Surrogate-model predictions

ferroelectric orthorhombic HfO$_{2}$, defect pair of the hafnium self-interstitial and an interstitial vanadium atom
functional: ML-hybrid DFT (HSE06)
remark: shallow levels aren't counted
(2+/+) thermodynamic transition level above the valence band edge: 4.22 eV

hexagonal BN, manganese substituting for boron beside beryllium in place of one boron atom
functional: ML-predicted HSE06
defect-pair binding energy for Be_B(-1) + Mn_B(-1) → Be_B–Mn_B(-2): -0.78 eV

alpha-Al2O3 in R-3c, nearest-neighbor pair of niobium replacing an aluminum atom and fluorine in place of one oxygen atom
functional: ML-estimated HSE06
binding energy for all-neutral constituents: 1.85 eV

c-Si, Be on Si's site next to interstitial N
functional: ML-estimated HSE06
binding energy (positive if they attract) (Be_Si(-2) + N_i(+1) → Be_Si–N_i(-1)): 1.74 eV

4H-SiC, Cd_Si + V_Si complex in charge state -1
functional: surrogate HSE06
rate-limiting migration barrier: 3.97 eV

C in Fd-3m, migration of interstitial Fe, diamond-cubic, charge 0
functional: estimated r2SCAN
long-range migration barrier: 1.27 eV

low quartz (SiO2), Sr_Si-Zr_Si complex
functional: surrogate HSE06
binding energy when E_F lies at the conduction band's bottom: -0.18 eV

W, substitutional Mn on the W sublattice diffusing with a W vacancy, bcc
functional: ML-estimated r2SCAN
migration energy: 1.95 eV

wurtzite AlN in P63mc, nearest-neighbour configuration of Be at a site normally held by Al and substitutional K on the Al site
functional: ML-estimated HSE06
complex binding energy for total charge +1: 1.47 eV

In0.5Ga0.5As, with In and Ga in alternate (001) planes (the real alloy is mostly random), +1 state of the interstitial Mo atom
functional: estimated r2SCAN
rate-limiting migration barrier: 0.76 eV

rhombohedral LaAlO3 in R-3c, complex of Hf on the Al site and Na substituting for La
functional: ML-HSE06
binding energy in the neutral charge state: 5.33 eV

InGaZnO4 in P2/m, Ca at an In site next to Ga substituting for Zn, an ordered alloy
functional: ML-HSE06
remark: shallow levels aren't counted
transition level above valence band (+1/0): 0.13 eV